Estimated by a model fitted to DFT

ZrO2, interstitial Al in charge state +1, monoclinic
functional: estimated r2SCAN
energy barrier for diffusion (excluding formation): 2.52 eV

Si, diffusing Bi interstitials in the +3 charge state, diamond-cubic
functional: ML-predicted r2SCAN
migration barrier: 1.44 eV

BN (space group P63/mmc), interstitial yttrium diffusion, hexagonal, charge +1
functional: estimated r2SCAN
activation energy for migration: 0.34 eV

GaP (space group F-43m), N migration by the interstitial mechanism, zinc-blende, charge +1
functional: ML-estimated r2SCAN
kinetic barrier to long-range diffusion: 1.46 eV

CaF2 (space group Fm-3m), palladium migration by the interstitial mechanism, fluorite-type, charge +2
functional: ML-r2SCAN
migration barrier: 1.98 eV

ZnS, W atom at an interstitial site in the +3 charge state, zinc-blende
functional: ML-estimated r2SCAN
migration enthalpy: 1.27 eV

Al2O3 (space group C2/m), Cu migration by the interstitial mechanism, θ-phase, charge 0
functional: surrogate HSE06
energy barrier for diffusion (excluding formation): 0.12 eV

rutile GeO2, Ga on Ge moving with a neighbouring V_Ge carrying total charge -5
functional: ML-r2SCAN
migration enthalpy: 2.5 eV

YOF (space group R-3m), Ta atom at an interstitial site, q = +2, rhombohedral
functional: ML-estimated r2SCAN
diffusion barrier: 1.79 eV

litharge-type SnO, interstitial Ti [+2]
functional: ML-estimated r2SCAN
migration barrier: 1.02 eV

BAs (space group F-43m), interstitial Hf in charge state 0, zinc-blende
functional: surrogate r2SCAN
kinetic barrier to long-range diffusion: 2.48 eV

C (space group Fd-3m), interstitial silicon diffusion, diamond-cubic, charge +2
functional: ML-estimated HSE06
migration barrier: 2.73 eV

3C-SiC, Sn_C + V_C complex, q = -2
functional: ML-estimated r2SCAN
migration barrier: 5.25 eV

BeO, +1 state of Br_i, wurtzite
functional: surrogate HSE06
activation energy for migration: 1.63 eV

hafnon, HfSiO4, Ar(i) with charge 0
functional: surrogate HSE06
migration enthalpy: 0.14 eV